To the reader: each result here is what a machine-learned model estimates the named functional would give, not a calculation or measurement. Some random noise has been added.

We report the ML-HSE06 pair stabilization energy (energy saved by combining two neutral defects into a neutral complex) for the nearest-neighbour configuration of an extra Mo atom between lattice sites and one Cr atom in an interstitial position in La2O3 (P-3m1) as about 1.28 eV.
For Au(001) on Al-ended Nb2AlC(0001) (211 MAX structure) with an amount of F equivalent to 2/3 ML trapped beneath the film (remark: not checked against measurements), the relaxed separation work (lower of the values for leaving the impurity on the film or on the substrate) at the ML-r2SCAN level of theory is about 0.9 J/m².
The defect binding energy (pair and separate parts all uncharged, positive means bound) that ML-HSE06 assigns to a complex of As occupying one Sn site and a single Si atom replacing Sn at nearest-neighbour separation in litharge-type SnO is about 0.3 eV.
The ML-HSE06 prediction for the incremental interstitial binding energy of the defect in silicon made by adding the Mn_i defect to a dopant-vacancy complex of composition S3V (remark: all defects neutral) is about 1.3 eV.
Within ML-r2SCAN, the segregation energy for a single C interstitial at the interface of Rh2Si on Si(110) (remark: an idealized interface) comes to -1.9 eV.
For N on a host lattice site next to a single Re atom replacing Si in silicon (remark: all defects neutral), the pairwise binding energy at the ML-HSE06 level of theory is 2.3 eV.
The short answer is that the ML-HSE06 pair binding energy (neutral charge states, negative if unbound) for Sb on the O sublattice in the first coordination shell of Hf occupying one Ti site in SrTiO3 (I4/mcm) is -0.75 eV.
For the nearest-neighbour configuration of an interstitial Zn atom and Zn at a site normally held by Zr in zircon, ZrSiO4 (remark: all defects neutral), we find the ML-HSE06 binding energy to be 6.7 eV.
